These calculated values have been blurred a little, so none is exact

HfO2 [Pca21], Pd migration by the interstitial mechanism, polar orthorhombic, charge 0
functional: approximate DFT-r2SCAN
migration energy (E_m) parallel to [0 0 1]: 1.18 eV

SnO2 [P42/mnm], P migration by the interstitial mechanism, rutile, charge +5
functional: approximate DFT-r2SCAN
remark: r2SCAN's barrier changed by +0.60 eV from the smaller supercell to the larger, so it may not be converged in the cell's size
migration energy (E_m) parallel to [0 0 1]: 1.43 eV

TiO2 [P42/mnm], Pt migration by the interstitial mechanism, rutile, charge +2
functional: approximate DFT-r2SCAN
migration energy (E_m) parallel to [0 0 1]: 1.1 eV

bulk 2H-WS2, Ar_i migration, neutral charge state
functional: approximate DFT-r2SCAN
remark: r2SCAN's barrier changed by -0.38 eV from the smaller supercell to the larger, so it may not be converged in the cell's size
barrier to migration along the (0 0 1) plane: 1.95 eV

3C-SiC, diffusion of Si-site S via Si vacancies, neutral charge state, unpaired electrons: 2
functional: approximate DFT-HSE06
3D migration energy barrier E_m: 4.47 eV